Estimates, from a fitted model

# ML-estimated shear modulus [GPa]; ML-estimated characteristic Debye temperature [K]; ML-estimated thermal conductivity k [W/(cm K)]
MnBr2O6 15.8, 247, 0.0235
H2HfN2 46.1, 376, 0.109
ZrC0.45O0.55 116, 540, 0.306
Pr2Mn3Ag9Sb7 23.3, 183, 0.0458
ZrN2 174, 712, 0.271